Compound; Symmetry; Method; Result
TiGa5; #47; ML-r²SCAN; plasma frequency 5.08 eV
Ti4MnGa3; #123; ML-r²SCAN; plasma frequency 2.96 eV
Ti2Nb2Ir; #139; ML-r²SCAN; plasma frequency 4.67 eV
NbS3 (niobium trisulfide); #11; ML-r²SCAN+rVV10, from the Fermi surface; mean plasma frequency 2.74 eV
Zr7NbN8; Fm-3m; ML-r²SCAN; plasma frequency 7.00 eV
Ca2CuCo; R3m; ML-r²SCAN+rVV10; plasma frequency 2.97 eV
Ti12Mn3Cu2Sb3; #123; ML-r²SCAN; plasma frequency 1.99 eV
Ag14CdSb; #38; ML-r²SCAN; plasma frequency 5.30 eV
Cu2Te5Pd11; #187; ML-r²SCAN; plasma frequency 3.34 eV
SrPdZn2; #63; ML-r²SCAN; plasma frequency 4.75 eV
Nb4Fe4Ge7; #160; ML-r²SCAN; plasma frequency 1.50 eV
Mg3AgAu7; #194; ML-r²SCAN; plasma frequency 5.93 eV
GdSc5ZnGa6; C2/m; ML-r²SCAN; plasma frequency 2.71 eV
Ta2Pd9Cu; P4/mmm; ML-r²SCAN; plasma frequency 2.86 eV
La8Cu7Si8Ni; #164; ML-r²SCAN; plasma frequency 2.29 eV
Y2AsAl2; C2/m; ML-r²SCAN; plasma frequency 2.67 eV
MgZrAgIn; #47; ML-r²SCAN; plasma frequency 4.28 eV
Zn3Sb9Pd4Rh8; #123; ML-r²SCAN; plasma frequency 3.51 eV
Pd2InS3; #164; ML-r²SCAN; plasma frequency 2.39 eV
Y23Cu15Si3; #5; ML-r²SCAN; plasma frequency 1.45 eV
Zr4VSe8; #12; ML-r²SCAN; plasma frequency 2.15 eV
BaPt2In3; #63; ML-r²SCAN; plasma frequency 3.46 eV
NiPd2; #2; ML-r²SCAN; plasma frequency 5.17 eV
MgNbB4; #51; ML-r²SCAN; plasma frequency 4.15 eV
Fe2CrSn; #225; ML-r²SCAN; plasma frequency 3.15 eV
Ta2AgPt3; #65; ML-r²SCAN; plasma frequency 4.80 eV
Mn6GaSi2Ir2Rh4; #217; ML-r²SCAN; plasma frequency 2.72 eV
CaNiSi2; #194; ML-r²SCAN; plasma frequency 4.94 eV
ZrAuGa; #187; ML-r²SCAN; plasma frequency 2.40 eV
Ca3CuSn2; #62; ML-r²SCAN; plasma frequency 2.07 eV
Np2Cu4AgGe3; #115; ML-r²SCAN; plasma frequency 2.79 eV
Ag2ZnAl2; #15; ML-r²SCAN; plasma frequency 6.60 eV